ML estimates for known or invented materials (not simulated directly).

ML-r2SCAN + SOC gives YTi4BF22 [P1] a conduction-band spin splitting of 0.2 meV. ML-r2SCAN+rVV10 predicts that a (110)-oriented surface of tetragonal AlInBaSe4 [P4/nbm] (from the bulk band edges) has an electron affinity (EA) of 2.13 eV. ML-r2SCAN+rVV10 predicts that orthorhombic Be2B3N7 [Cmm2] has a widest phononic band gap of 60 cm-1. ML-r2SCAN+U shifted to the HSE06 gap gives rhombohedral BaMnSe2O8 [R-3] a birefringence at a wavelength of 589 nm of 0.037. ML-r2SCAN+rVV10 gives monoclinic Si4SbOS2 [P2/m] a reflectance (λ = 450 nm) of 33.9 %. ML-r2SCAN+rVV10 gives Zn4Cd2Hg3Se6S3 [P-1] a tensile modulus of 49.4 GPa. ML-r2SCAN gives MgIrAl [Cm] an interconnect figure of merit ρλ of 16.5 ×10⁻¹⁶ Ω m². ML-r2SCAN+rVV10 predicts that triclinic GaPtCaSr [P-1] has a mean sound velocity v_m of 1.79 km/s. ML-r2SCAN gives YN4ZnIn2 [P4/mmm] a mean sound velocity v_m of 3.46 km/s. ML-r2SCAN predicts that tetragonal ScSrGe2 [P4/mmm] has an ε_2 at 1.25 eV excluding the intraband (Drude) term of 16.7. ML-r2SCAN predicts that tetragonal GaAu4Pd4 [I4/mmm] has a −Re(ε)/Im(ε) at a wavelength of 633 nm of 0.52. ML-r2SCAN+rVV10 predicts that Ca2PdZn [R3m] has an ε_2 at 0.75 eV excluding the intraband (Drude) term of 29.5. ML-r2SCAN+U predicts that monoclinic WVCa2O6 [C2/m] has a max. atomic-sphere spin moment m_s of 1.71 Bohr magnetons. ML-r2SCAN gives cubic ZnNi6La12 [Im-3] a −Re(ε)/Im(ε) at a wavelength of 633 nm of 0.44. ML-r2SCAN+rVV10 gives orthorhombic GaScBa2Se5 [Cmc21] (for T = 300 K) a frequency at which the normalised accumulated lattice thermal conductivity reaches 90% of 103 cm-1. ML-r2SCAN predicts that orthorhombic Ag3Zn4CsAs4 [Pmmm] has an elastic constant C33 of 85 GPa.